Formula & Space group & System & Method & Remark & Result \\
\hline
cobalt (Co) & No. 225 & dilute Ta solute & ML-r2SCAN meta-GGA & - & heat of solution from its element -0.28 eV \\
Sr3Sb2O & No. 55 & point defect V_Sr, optimal growth conditions for forming the defect & ML-r2SCAN+rVV10 with HSE06 band edges & further charges may be stable & formation energy with Fermi level in mid gap 1.45 eV \\
FeTh2S5 & No. 15 & - & ML-r2SCAN meta-GGA & - & electronic permittivity by r2SCAN 8.7 \\
LaFeRuAs2 & I-4m2 & - & ML-HSE06 hybrid DFT & - & estimated band gap 0.00 eV \\
Zn0.8125Cd0.1875S0.1875Se0.8125/Ga0.3125In0.6875As heterojunction, strained to Ge (110) & - & - & ML-HSE06+SOC & this method failed a lab check & hole barrier from the first layer into the second -1.25 eV \\
Zn2GeP2Te & No. 119 & - & ML-r2SCAN+rVV10 & - & shear modulus 40.3 GPa \\
CaNiVO5 & No. 74 & - & ML-r2SCAN+U & - & estimated band gap 0.34 eV \\
CaMnSiO4 & No. 62 & migration of the Ca interstitial, ion charge: 2, path: the easiest & ML-r2SCAN+U on a learned potential's paths & - & migration barrier 0.82 eV \\